Output of a DFT surrogate for known or invented materials:

When Au1 Cu3 S2 (space group R32, No. 155) is calculated with ML-DFT-r2SCAN, the highest LO phonon frequency at Γ is 407 cm^-1. We ran ML-r2SCAN+U on iron(II) molybdate (FeMoO4) (space group P21/c, No. 14) and found that its highest LO phonon frequency at Γ is 860 cm^-1. When Cl3 Hf2 N3 Pu1 (space group P43212, No. 96) is calculated with ML-r2SCAN+rVV10, the highest LO phonon frequency at Γ is 782 cm^-1. When Ag2 Ca1 F2 Se2 Sr1 (space group P21/m, No. 11) is calculated with ML-DFT-r2SCAN, the highest LO phonon frequency at Γ is 385 cm^-1. When La2 Mg1 Mn1 Se5 (space group Cmc21, No. 36) is calculated with ML-DFT-r2SCAN, the highest LO phonon frequency at Γ is 289 cm^-1. When Ca1 Mn2 O6 Sn1 (space group R3, No. 146) is calculated with ML-r2SCAN+U, the highest LO phonon frequency at Γ is 627 cm^-1. When Ca3 Cl2 N2 Ra1 (space group R-3m, No. 166) is calculated with ML-DFT-r2SCAN, the highest LO phonon frequency at Γ is 499 cm^-1. We ran ML-r2SCAN+U on Ba4 O5 Zn1 (space group C2/m, No. 12) and found that its highest LO phonon frequency at Γ is 530 cm^-1. We ran ML-r2SCAN+U on Ba4 Co3 O12 W1 (space group P1, No. 1) and found that its highest LO phonon frequency at Γ is 785 cm^-1. We ran ML-DFT-r2SCAN on Ag1 Cr2 O8 Sc1 (space group I-4m2, No. 119) and found that its highest LO phonon frequency at Γ is 979 cm^-1. When Al2 In1 O6 Sc1 (space group P-3m1, No. 164) is calculated with ML-DFT-r2SCAN, the highest LO phonon frequency at Γ is 840 cm^-1. We ran ML-r2SCAN+rVV10 on Ba3 Se5 Zr1 (space group I4/mcm, No. 140) and found that its highest LO phonon frequency at Γ is 324 cm^-1.